Machine-learning estimates, not calculations

Task: estimate the ML-HSE06 result for a vacancy of Hf next to interstitial O in HfO2 (space group Pca21) (remark: shallow levels aren't counted).
Answer: (2-/4-) transition level above the valence band 2.31 eV